Machine-learning estimates, not calculations

[ML-r²SCAN+rVV10] YIr2(110)/BaZrO3(110) interface (remark: this method failed a lab check: work of separation): work of separation = 1.76 J/m²